Estimated by a model fitted to DFT

ML-predicted DFT-HSE06 run on monoclinic gallium(III) oxide, vacancy-F pair (Va_Ga–Fᵢ) finished: E_bind (energy released on pairing) for Va_Ga (q = +1) + Fᵢ (q = -1) → (Va_Ga–Fᵢ) (q = 0) = 1.86 eV
ML-estimated DFT-HSE06 run on zinc-blende indium(III) phosphide, Ga-Sn pair (Ga_P–Sn_In) finished: E_bind (energy released on pairing) for Ga_P (q = 0) + Sn_In (q = +1) → (Ga_P–Sn_In) (q = +1) = 0.43 eV
surrogate DFT-HSE06 run on SiC (silicon carbide) [P6₃mc, no. 186], vacancy-mediated Bi diffusion on the Si sublattice, 4H, q = -1 finished: migration barrier = 4.45 eV
ML-predicted DFT-HSE06 run on bixbyite indium(III) oxide [Ia3̄, no. 206], As-Te pair (As_O–Te_O) (remark: shallow levels aren't counted) finished: (5+/3+) charge transition level above the VBM = 0.95 eV
surrogate DFT-HSE06 run on h-boron nitride [P6₃/mmc, no. 194], In-Lu pair (In_B–Lu_B) finished: E_bind (energy released on pairing) for In_B (q = 0) + Lu_B (q = 0) → (In_B–Lu_B) (q = 0) = 0.36 eV
ML-predicted DFT-r2SCAN run on MgO (magnesia) [Fm3̄m, no. 225], Cl diffusing interstitially, rock-salt, q = -1 finished: migration barrier = 1.45 eV
estimated DFT-r2SCAN run on GeO₂ (germania) [P4₂/mnm, no. 136], Pt diffusing interstitially, rutile, q = +1 finished: migration barrier = 0.73 eV
estimated DFT-HSE06 run on monoclinic hafnia [P2₁/c, no. 14], Nb-Te pair (Nb_Hf–Te_O) finished: E_bind (energy released on pairing) for Nb_Hf (q = +1) + Te_O (q = 0) → (Nb_Hf–Te_O) (q = +1) = 0.55 eV
surrogate DFT-HSE06 run on 2H-MoS2 [P63/mmc], La on Mo's site next to N on S's site (remark: shallow levels aren't counted) finished: (0/-) charge transition level above the VBM = 0.6 eV
estimated DFT-HSE06 run on Ge (germanium) [Fd3̄m, no. 227], vacancy-mediated Sn diffusion on the Ge sublattice, diamond-cubic, q = 0 finished: migration barrier = 1.19 eV
ML-DFT-HSE06 run on wurtzite aluminum nitride, Zr-Na pair (Zr_Al–Naᵢ) finished: E_bind (energy released on pairing) for neutral defects = 1.52 eV
ML-DFT-HSE06 run on alpha-aluminum oxide, vacancy-O pair (Va_Al–Oᵢ) finished: E_bind (energy released on pairing) for Va_Al (q = 0) + Oᵢ (q = +1) → (Va_Al–Oᵢ) (q = +1) = 2.59 eV
surrogate DFT-HSE06 run on diamond cubic Si [Fd-3m], Ag on Si's site next to a vacancy of Si finished: E_bind (energy released on pairing) for Ag_Si (q = 0) + Va_Si (q = 0) → (Ag_Si–Va_Si) (q = 0) = 3.02 eV
ML-predicted DFT-r2SCAN run on LaAlO3 [R-3c], N migration by the interstitial mechanism, rhombohedral, charge -3 finished: migration barrier = 1.62 eV
surrogate DFT-HSE06 run on wurtzite gallium(III) nitride, Ga-H pair (Gaᵢ–Hᵢ) (remark: shallow levels aren't counted) finished: (4+/2+) charge transition level above the VBM = 0.91 eV
ML-estimated DFT-HSE06 run on Si2N2O [Cmc21], Ga on Si's site next to Ga on Si's site finished: E_bind (energy released on pairing) for neutral defects = 0.48 eV
ML-DFT-HSE06 run on monoclinic ZrO2 [P21/c], C on Zr's site next to interstitial O (remark: shallow levels aren't counted) finished: (2-/4-) charge transition level above the VBM = 4.58 eV
ML-DFT-HSE06 run on A-lanthana, F-Ga pair (F_O–Ga_La) finished: E_bind (energy released on pairing) for n-type limit, E_F = E_c = 0.17 eV
ML-estimated DFT-HSE06 run on quartz (silicon dioxide) [P3₂21, no. 154], substitutional Y impurity at the Si site adjacent to a vanadium interstitial finished: E_bind (energy released on pairing) for p-type limit, E_F = E_v = 0.53 eV
surrogate DFT-HSE06 run on 2H-tungsten diselenide, vacancy-F pair (Va_W–Fᵢ) finished: E_bind (energy released on pairing) for Va_W (q = 0) + Fᵢ (q = -1) + h⁺ → (Va_W–Fᵢ) (q = 0) = 0.96 eV
estimated DFT-HSE06 run on InGaZnO4 [P2/m], W on Zn's site next to Y on Ga's site, an ordered alloy (remark: shallow levels aren't counted) finished: (3+/2+) charge transition level above the VBM = 2.09 eV
ML-DFT-HSE06 run on zinc-blende GaSb [F-43m], F on Sb's site next to a vacancy of Sb (remark: shallow levels aren't counted) finished: (+/-) charge transition level above the VBM = 0.44 eV
surrogate DFT-r2SCAN run on TiO₂ (titania) [P4₂/mnm, no. 136], Fe diffusing interstitially, rutile, q = +3 finished: migration barrier = 1.05 eV
ML-estimated DFT-HSE06 run on ordered Hf₀.₅Zr₀.₅O₂ [Pc, no. 7], Al-Mg pair (Al_Zr–Mg_Zr), ordered alloy phase finished: E_bind (energy released on pairing) for Fermi level at the host's own trapped hole's level = 1.18 eV